Crystal, Functional, Remark, Work of separation [J/m²]
CdS(10-10) [P63mc] covered by LaPd3(110) [Pm-3m], ML-r2SCAN+rVV10, this method failed a lab check, 1.65
P21/c MoO2(10-1) on P63mc AlN(10-10), ML-r2SCAN+rVV10, this method failed a lab check, 1.90
Pm-3n Mo3Ga(100) on C2/c BiVO4(010), ML-r2SCAN+rVV10, this method failed a lab check, 2.16
Fd-3m Ti2C(111) on Pnma SrHfO3(010), ML-r2SCAN+rVV10, this method failed a lab check, 2.52
ThRh3(110) [Pm-3m] covered by LaNbO4(010) [C2/c], ML-r2SCAN+rVV10, this method failed a lab check, 1.83
BaZrO3(100) [Pm-3m] covered by BiVO4(010) [C2/c], ML-r2SCAN+rVV10, this method failed a lab check, 1.38
Hf3Al3C5(0001) [P63/mmc] covered by V2AlC(0001) [P63/mmc], ML-r2SCAN+rVV10, this method failed a lab check, 3.89
"ScBN2(010) [Pmc21] [wurtzite (10-10)] covered by RbNdO2(0001) [R-3m], fit 3", ML-r2SCAN+rVV10, this method failed a lab check, 0.28